* Al4SbAs3 [P-43m], point defect W_Sb: ML-r2SCAN+rVV10 with HSE06 band edges (remark: further charges may be stable) donor level (0/+) above Ev 0.2 eV
* HgTiTa2O8 (10-1) [C2/m]: ML-r²SCAN ionisation energy 7.6 eV
* largely disordered LaMg gate on a-HfO2, with 4.5 interfacial O atoms per nm²: ML-r²SCAN (remark: a learned potential made the glass) unrelaxed work of separation 3.4 J/m^2
* NdInO3 [Ibca]: ML-r²SCAN (remark: 4f levels left out) predicted bandgap 2.7 eV
* BiYSe3 (121) [Pnma]: ML-r2SCAN+rVV10 ionisation energy 5.6 eV
* OsCuK2O6 [F-43m]: ML-r2SCAN+U predicted bandgap 0.2 eV
* CoScLa7K3Cl18 [R-3]: ML-r2SCAN+rVV10, without spin-orbit coupling, averaged at 300 K, over all directions ⟨mh*⟩ 7 mₑ
* Y4SiPd2Pt9 [P4/mmm]: ML-r²SCAN ωp 3.4 eV
* Ge dissolved in Cu at 900 K: ML-r²SCAN Gibbs free energy of grain boundary segregation -0.4 eV
* Hf2Ni3Te8 [C2/m]: ML-r²SCAN ΔEf -0.5 eV per atom
* β-(In0.125Ga0.875)2O3/β-(Al0.625Ga0.375)2O3 heterojunction, coherently strained to (001)-oriented β-Al0.75Ga1.25O3: an ML model of a dielectric-dependent hybrid + spin-orbit coupling (remark: this method failed a lab check) valence band offset (β-In0.25Ga1.75O3 relative to β-Al1.25Ga0.75O3) 0.3 eV
* Ba2Mg3CdSe4S2 [P-62m]: ML-r²SCAN electronic dielectric constant 5.4
* thallium(0001)/zirconium diselenide monolayer: ML-r2SCAN+rVV10 unrelaxed work of separation W_sep 0.6 J/m^2
* a-Al0.81Ti0.19O1.595: ML-r2SCAN+rVV10 (remark: a learned potential made the glass) E_form -3.2 eV per atom
* Zn3Sb gate on a-Al2O3, with 4.5 interfacial O atoms per nm²: ML-r²SCAN (remark: a learned potential made the glass; this method failed a lab check) effective gate work function φm,eff 4.6 eV
* C12H12N4NiO4 [Fddd]: ML-HSE06 predicted bandgap 3.7 eV
* a-Ti0.59Al0.41O1.795: ML-r²SCAN (remark: a learned potential made the glass) dielectric constant κ (static) 20
* V12Co3Si4Tc2 (114) [P-4m2]: an ML model of the study of adsorption in HSE06+D4 (starting from r2SCAN's structures) N adsorption energy (HSE06+D4) -2.7 eV
* La8Hf2Te3O13 [Cmce]: ML-HSE06 predicted bandgap 2.6 eV
* half-Heusler NiYSb, point defect C_Sb, Δμ at the growth limit of lowest defect ΔHf: ML-r2SCAN with HSE06 band edges (remark: further charges may be stable) energy of defect formation with the Fermi level at the gap centre 3.9 eV
* Np3H3Br4Cl2 [Cmcm]: ML-r2SCAN+rVV10 average electron effective mass 14 mₑ
* Ge12H17N4Te6P [Pmn21]: ML-HSE06 predicted bandgap 1.4 eV
* a-Sn0.71Ti0.29O2: ML-r2SCAN+rVV10 (remark: a learned potential made the glass) E_form -2.2 eV per atom
* GaHf3N [Cmcm]: ML-GGA-PBEsol bulk resistivity at room temperature 30 μΩ-cm
* CaNb2O4(010) contacted by scandium digermanide (010): ML-r2SCAN+rVV10 with HSE06 band edges (remark: this method failed a lab check) Schottky barrier Φn 2.0 eV
* lead metastannate/Sr0.5Pb0.5TiO3 heterojunction, coherently strained to (001)-oriented SrTiO3: an ML model of a dielectric-dependent hybrid + spin-orbit coupling (remark: this method failed a lab check) valence band offset (PbSnO3 relative to Sr0.5Pb0.5TiO3) -0.5 eV
* Pr2Si2O7 [C2/c], (100) surface: ML-r²SCAN surface energy per unit area 1.0 J/m^2
* crystalline BeCr gate on a-HfO2: ML-r²SCAN (remark: a learned potential made the glass; this method failed a lab check) effective gate work function φm,eff 3.9 eV
* gallium selenide (0001) [P63/mmc]/strontium fluoride (111): ML-r2SCAN+rVV10 with HSE06 band edges valence band offset (GaSe relative to SrF2) 3.9 eV
* AlGaSb (Al fraction 0.5625)/AlAsSb (Sb fraction 0.875) heterojunction, coherently strained to (001)-oriented InAs: ML-HSE06 + spin-orbit coupling (remark: this method failed a lab check) conduction band offset (AlAs0.125Sb0.875 relative to Al0.5625Ga0.4375Sb) 0.0 eV
* Fe12Al2Ge6C3 (001) [Cmcm]: ML-r²SCAN workfunction 4.6 eV
* SnGa2O4 [P31]: ML-r2SCAN+rVV10 ΔEf -1.9 eV per atom